Estimates, from a fitted model

# ML-estimated lattice constant [Å]; ML-estimated atomic volume Ω [Å³]; ML-estimated volume modulus [GPa]
Te4Mo2H4C6Br5 (No. 148), 11.64 21.7 13.5
Y1.4La0.6Fe17N3.1 (R-3m), 8.63 12.63 147
Nb2SbB (No. 194), 3.388 16.04 172
Sr3TiBe2As6Se2O20 (P-3c1), 9.24 14.65 62
Mn3Cu0.66Ge0.34N0.86 (No. 221), 4.122 11.97 135
IrS3 (No. 223), 6.75 16.22 136
Ga2Te2PO (No. 119), 7.10 24.9 30.7
MgGa2Ge2 (No. 164), 4.141 20.1 59
Lu2CBr2 (No. 164), 3.656 22.8 41.8
Zr4Ir2W (Fd-3m), 9.77 19.11 168
Zr1.12Ir0.9702P0.0098Sb0.9 (F-43m), 6.191 20.3 158
VC0.7446P0.1314 (No. 225), 6.164 9.92 258
Ba0.55Sr0.45Ti0.6Zr0.4O3 (Pm-3m), 4.191 13.17 149
TbAs2ClO4 (No. 123), 4.165 15.23 63
CsNdSe2 (No. 166), 4.359 34.0 36.3
Sc6OsSe2 (No. 189), 7.65 20.1 87